Task: estimate the ML-r2SCAN result for a Sn₄FeMn₂MoSm₂(102) slab (P-4m2).
Answer: specific surface energy 1.06 J/m2

Task: estimate the ML-r2SCAN result for U₃Ga₂Si₆Pt₈ (P4/mmm).
Answer: estimated bandgap energy 0.00 eV

Task: estimate the ML-r2SCAN+rVV10 with HSE06 band edges result for F_Se in Rb₄Th₂P₆Se₁₈ (P-1) (in the growth limit that most favours this defect) (remark: further charges may be stable).
Answer: ΔH_f (E_F = E_VBM + E_g/2) 1.14 eV

Task: estimate the ML-r2SCAN+rVV10 with HSE06 band edges result for Eu_Cd in HgCd₂S₃ (mercury cadmium sulfide) (Cc) (in the growth limit that most favours this defect) (remark: further charges may be stable).
Answer: ΔH_f (E_F = E_VBM + E_g/2) 0.98 eV